an ML model of a learned potential gives Si-La-Mg-O glass (cation ratio Si:La:Mg = 55:23:22) a ρ_mass of 3.5 g/cm³.
ML-r2SCAN+U gives Ca2Co(SeO3)3 in P-1 an effective mass of electrons of 17 m_e.
ML-DFT-HSE06 gives a S interstitial (S_i) in Mg32 S21 Se8 Te3 in No. 46 (remark: further charges may be stable) a charge-state transition level (+1/0) referenced to the VBM of 0.3 eV.
ML-DFT-r2SCAN predicts that Fe1 Ir1 La3 Mn1 Si1 Y7 in No. 115 has an enthalpy of formation of -0.2 eV atom⁻¹.
ML-DFT-r2SCAN predicts that the Rb-Sn compound RbSn in No. 62 has a predicted Eg of 1.0 eV.
ML-r2SCAN+rVV10 predicts that amorphous Al74Mg18N8 oxide (remark: a learned potential made the glass) has a Young's modulus E of 149 GPa.
ML-DFT-r2SCAN gives the Ca-Ag-Zn compound Ca5Ag2Zn in No. 140 a plasma energy of 3.1 eV.
ML-DFT-r2SCAN predicts that MgAuZn2 in Cmcm has a plasma energy of 6.8 eV.